# Machine-learning estimates for materials that may not exist (not first-principles results)

Calculations on H8 Rb3 Rh1 (P6₃mc, #186) with ML-r2SCAN yield an estimated energy band gap of 2.42 eV.
Calculations on Mo2 O12 Sc5 (Pmn2₁, #31) with ML-r2SCAN+U and HSE06 yield an ε_inf of 5.06.